Machine-learning estimates, not calculations

Within ML-predicted HSE06, Ca on Ga's site next to interstitial Fe in β-Ga2O3 (C2/m) (remark: shallow levels aren't counted) is found to have a trap level Et − Ev (0/+1) of 2.56 eV. Within ML-estimated HSE06, a pair made of Li replacing Al and Mn replacing Al (Li_{Al}–Mn_{Al}) in wurtzite aluminum nitride (remark: shallow levels aren't counted) is found to have a trap level Et − Ev (+1/+2) of 0.15 eV.